Estimated by a model fitted to DFT

Task: estimate the ML-HSE06 result for As on O's site next to Ta on Hf's site in monoclinic HfO2.
Answer: stabilization energy of the pair in As_O(+7) + Ta_Hf(+1) → As_O–Ta_Hf(+8) -1.34 eV

Q: What does ML-estimated HSE06 give for the Cu_Si-V_Si pair in the -1 charge state in 4H-SiC?
A: The migration energy is 3.92 eV.